Machine-learning estimates, not calculations

compound, method, remark, interfacial work of separation [J/m²]
YNi2 (100)/c-BN (100), ML-r²SCAN+rVV10, this method failed a lab check: work of separation, 3.28
Ba(110) on NbO(110) (niobium monoxide structure), ML-r²SCAN+rVV10, "this method has passed no lab check, and failed one on pairs that react", 1.82
Fm-3m LaMg3(110) on Pnma Fe3C(010), ML-r²SCAN+rVV10, -, 2.35
ThN (100)/MgSe2 (110), ML-r²SCAN+rVV10, this method failed a lab check: work of separation, 2.44
Pd (110)/TaAs (101), ML-r²SCAN+rVV10, -, 3.52
V2AlC (0001)/Pb (110), ML-r²SCAN+rVV10, -, 2.64
TiSe (10-10)/LaOF (100), ML-r²SCAN+rVV10, this method failed a lab check: work of separation, 0.36
interface between Al3Sc (111) and fluorite-structured CdF2 (111), ML-r²SCAN+rVV10, this method failed a lab check: a work of adhesion's change between two substrates, 1.34
AuSn (10-11)/ScPt3 (110), ML-r²SCAN+rVV10, -, 3.14
TiSb2 (101)/WSi2 (101), ML-r²SCAN+rVV10, -, 1.96
P4/nmm PrSF(001) on Fm-3m CeO2(110), ML-r²SCAN+rVV10, -, 0.96
ThS2 (100)/Ba2PdF6 (100), ML-r²SCAN+rVV10, -, 1.76
Ag2F (10-10)/Fe2B (101), ML-r²SCAN+rVV10, -, 1.89
hexagonal Si3N4 (10-10)/CaP (10-10), ML-r²SCAN+rVV10, -, 3.09
Sc3InN (100)/CoSi2 (110), ML-r²SCAN+rVV10, -, 2.92
NbP (001)/In (001), ML-r²SCAN+rVV10, -, 3.26